Estimates for ideal, clean interfaces

According to ML-estimated r²SCAN+rVV10, a TbZn(110)/MnIr(110) junction has a work of separation of 3.72 J m-2.
According to ML-estimated r²SCAN+rVV10, the Y-terminated YB2(0001)/V(110) interface (remark: this method has passed no lab check, and failed one on pairs that react) has a work of separation of 3 J m-2.
According to ML-estimated r²SCAN+rVV10, P63/mmc Co(0001) on P63/mmc MoSe2(0001) (remark: this method failed a lab check: work of separation) has a work of separation of 1.1 J m-2.
According to ML-estimated r²SCAN+rVV10, the PbF2(110)/Nb(110) interface (remark: this method failed a lab check: a work of adhesion's change between two substrates) has a work of separation of 1.34 J m-2.